Properties predicted by machine learning for known or invented materials:

Formula; Functional; Remark; Conduction band offset of the second layer with respect to the first layer [eV]
β-(AlxGa1−x)2O3 (x = 0.75)/β-Al1.25In0.25Ga0.5O3 interface (substrate: β-Al0.5In0.5GaO3(010)); an ML model of a dielectric-dependent hybrid with spin–orbit coupling; this method failed a lab check; -0.64